Y4Pd3Sn (Pmm2) | ML-r2SCAN meta-GGA | shear modulus G 26.1 GPa
film of W (110) on Sc2O3 (110) | ML-r2SCAN+rVV10 with HSE06 band edges | Φ_Bn 1.75 eV
Zr (P6_3/mmc), isolated Sn impurity | ML-r2SCAN meta-GGA | heat of solution with respect to the pure elemental solute -1.29 eV
Ti (11-20)/ML MoSSe (S side down) junction | ML-r2SCAN+rVV10 with HSE06 band edges (remark: this method failed a lab check) | Φ_Bn 1.09 eV
amorphous Ge33Si42Te25 | ML-r2SCAN+rVV10 (remark: a learned potential made the glass) | Young's modulus 60 GPa
R-3m MgAl2Se4(0001) on Cm ScAl3N4(010) [wurtzite (11-20)] | ML-r2SCAN+rVV10 (remark: this method failed a lab check) | work of separation 0.34 J m-2
HfNi2Si2 deposited on diamond (110) | ML-r2SCAN meta-GGA | interfacial energy 3.92 J m-2
Pd5Tl3 (Pbcm) | ML-r2SCAN meta-GGA | incompressibility 117 GPa
columbite-type MgNb2O6, vacancy on the magnesium sublattice, in the growth environment that most promotes this defect | ML-r2SCAN with HSE06 band edges (remark: further charges may be stable) | defect formation energy at mid-gap 1.75 eV
(010)-oriented Ti2FeAl surface (Cmcm) | ML-r2SCAN meta-GGA | specific surface energy 1.96 J m-2
Ag2BaSnS4 (I-42m) | ML-r2SCAN+rVV10 | formation enthalpy -0.91 eV atom⁻¹
YScMn6GaSn4 (P6/mmm) | ML-r2SCAN meta-GGA | plasma energy 2.72 eV